Estimates from a network trained on simulations for materials that may not exist:

compound  symmetry  method  remark  predicted band gap [eV]
Mn2ZnAl  Fm-3m  ML-HSE06 hybrid DFT  -  0.0
CaTiO3  R3m  ML-HSEsol  -  4.0
MgIn2S4  P-6  ML-HSE06 hybrid DFT  -  2.3
Sr2Zr3Se8  C2/m  ML-HSE06 hybrid DFT  -  1.8
K2WO4  Pnma  ML-DD-r²SCANH with spin-orbit coupling  -  8.7
Tl2NaBr2Cl  Cmc21  ML-HSE06 hybrid DFT  -  3.7
Gd2MgZrO6  P21/c  ML-HSE06 hybrid DFT  -  6.2
ordered BiSbBr4.5Cl1.5  Pmn21  ML-HSE06 hybrid DFT  -  3.3
MgSe  P63mc  ML-DD-r²SCANH with spin-orbit coupling  -  4.6
C11H17NO4  Cc  ML-HSE06 hybrid DFT  -  5.3
Mg3Al2ScAs3Se3  Pmm2  ML-HSE06 hybrid DFT  -  1.7
AgCaScBr6  P-31c  ML-HSE06 hybrid DFT  -  3.8
Cs15V4In6Cu3Ni2O30  P1  ML-HSE06 hybrid DFT  -  3.0
RbBeIrF6  Pnma  ML-HSE06 hybrid DFT  -  4.4
CrSeO4  P2/m  ML-HSE06 hybrid DFT  -  2.8
Na3Ag5SnSe5S2  P1  ML-HSE06 hybrid DFT  -  0.9
Y16OsCu5Te2  P1  ML-HSE06+D3  -  0.0
SmAg3Se3  R-3  ML-DD-RSH-CAM with spin-orbit coupling  4f levels left out  1.8
Ti3V10O16  Pm-3n  ML-HSE06 hybrid DFT  -  1.6
OsBrCl6  C2/c  ML-G0W0 with spin-orbit coupling  -  2.1
Ba2Li6Ag4BiAs3  P-1  an ML model of an optimally tuned hybrid with spin-orbit coupling  -  0.5
Bi3Ga5S12  Ia-3d  ML-HSE06+D3  -  2.6
CuNaBr4  P-42c  ML-HSE06 hybrid DFT  -  1.0
Be4Zn4Hg11Te3S16  P-1  ML-G0W0 with spin-orbit coupling  -  1.5